Estimates, from a fitted model

# ML-estimated band-gap energy [eV]; ML-estimated average volume per atom [Å³]; ML-estimated highest zone-centre phonon frequency [wavenumbers]; ML-estimated polycrystalline Young's modulus [gigapascals]
FeBaMo₃S₈ is 0.58 19.6 454 90
GaAs₀.₄₂Sb₀.₅₈ is 0.73 26 258 94
RbP₅ is 1.94 26 577 21.8
Tb3.6Dy0.4TiSe4O4 is 0.32 19.0 569 99
La₃Ta₄SiAgO₁₇ is 4.07 13.4 1032 143
SrLa₀.₈Nd₀.₂TlTe₃ is 1.61 36 152 44.0
LaBi2BrO4 (P4/mmm) is 2.22 18.2 509 85
Ba₃MnO₉V₂ is 2.00 14.5 871 111
Sr5V4O15 (P-3m1) is 3.26 14.3 916 87
K0.8Cs0.2ScS2 (R-3m) is 3.11 24 356 80
Ba₄Co₂S₄I₅ (I4/m, #87) is 2.31 32 342 36.7
Cd₀.₉Cu₀.₁O is 2.23 13.3 471 105
Al₁.₅₉In₀.₄₁O₃ is 5.68 10.2 841 248
In2Tl2S2.7SeO0.3 is 2.14 26 412 35.7
PrV₂BiS₈ is 1.01 22 458 52
RbCdPd₃Br₉ is 1.88 29 259 20.1
SnTe0.1S0.9 is 1.00 25 266 46.2
Bi₀.₀₆Pd₀.₉₄Se₂ is 0.69 21 265 53
NbFeSb0.98N0.02 is 0.49 17.2 291 229
Sb₂Sn₁.₂₅Si₀.₇₅O₇ (Fd3̄m, #227) is 3.50 14.7 964 94
RbHoZnPt₃S₉ is 1.56 22 397 55
As₀.₉₇Sb₀.₀₃S is 2.20 25 385 18.9
K₃Si₀.₉₅Sn₀.₀₅Te₃ is 2.27 38 383 20.4
Mg₀.₄₁Mn₀.₅₉GeN₂ is 2.72 11.9 805 202